However they are worded, all statements below give machine-learned estimates of the named method's results, not calculations or measurements. Some random noise has been added.

System: the TiC/Si(111) heterointerface hosting the Na interstitial (remark: an idealized interface); functional: ML-predicted r2SCAN; dopant segregation energy (best interface site relative to the semiconductor interior, negative if the interface is preferred): about -1.0 eV.
With exchange and correlation described by ML-predicted r2SCAN, the interface segregation energy (lowest-energy interface site minus semiconductor bulk site) for Se substituting for Ge at the buried interface of ScCu2Ga-covered Ge(001) (remark: an idealized interface) is -3.3 eV.
The segregation energy per atom (most stable interface position minus a position inside the semiconductor) that ML-predicted r2SCAN assigns to Sn occupying one Si site in the interfacial region of Ni2B/Si(001) (remark: an idealized interface) is about -0.2 eV.
System: substitutional C on the Si site where WGe2 meets Si(111) (remark: an idealized interface); functional: ML-predicted r2SCAN; energy of segregation (dopant at the optimal interface site minus dopant in the semiconductor): about -0.9 eV.
Q: What is the ML-predicted r2SCAN best-site segregation energy for the Zr6FeAl2/Si(001) heterointerface hosting substitutional Te on the Si site (remark: an idealized interface)? A: -2.3 eV.
System: an interface between amorphous Al2Ti2O7 and Si(001) containing the Zn_i defect (remark: an idealized interface; a learned potential made the glass); functional: ML-predicted r2SCAN; interface segregation energy: about -1.2 eV.
Our ML-predicted r2SCAN estimate of the best-site segregation energy (interface minus semiconductor interior) for substitutional C at the boundary between Ge(111) and a film of Ti2Ga3 (remark: an idealized interface) is about -1.45 eV.
[ML-predicted r2SCAN] The dopant segregation energy (positive if the dopant prefers the semiconductor interior to every interface site) for an extra Cl atom between lattice sites at an interface site in the HfNi2Si2 (relaxed from COD 1539240)/Si(001) stack (remark: an idealized interface) is -3.60 eV.
The ML-predicted r2SCAN value of the interfacial segregation energy (energy at the preferred interface site, taking the semiconductor interior as zero) for the Hf interstitial at the buried interface of Ni2Ge-covered Ge(001) (remark: an idealized interface) is -2.80 eV.
What does ML-predicted r2SCAN give for the solute segregation energy (energy with the dopant at its preferred interface site less that with it in the semiconductor) of the Ga-on-Si substitution in the interfacial region of ScRu/Si(001) (remark: an idealized interface)? -1.2 eV.
Estimated interfacial segregation energy (energy at the preferred interface site, taking the semiconductor interior as zero) for the W interstitial at an interface site in the Re (hcp)/SiGe(110) stack (remark: an idealized interface) (ML-predicted r2SCAN): -2.96 eV.
The ML-predicted r2SCAN segregation energy per atom (most stable interface position minus a position inside the semiconductor) for an extra Zr atom between lattice sites where Tl meets SiGe(001) (remark: an idealized interface) is -1.46 eV.
The segregation energy per atom (most stable interface position minus a position inside the semiconductor) that ML-predicted r2SCAN assigns to the Pd2Ge/Si(111) heterointerface hosting Al occupying one Si site (remark: an idealized interface) is about -1.7 eV.
Turning to a single S interstitial in the interfacial region of TaGe2/Si(110) (remark: an idealized interface), the ML-predicted r2SCAN segregation energy amounts to about -2.11 eV.
Here the solute segregation energy (energy with the dopant at its preferred interface site less that with it in the semiconductor) for a single Fe interstitial sitting between the Sc3Si5 film and the SiGe(110) surface (remark: an idealized interface) is given by ML-predicted r2SCAN as about -3.0 eV.
Q: What is the ML-predicted r2SCAN interfacial dopant segregation energy for an interface between W and Si(111) containing the F_i defect (remark: an idealized interface)? A: -0.5 eV.
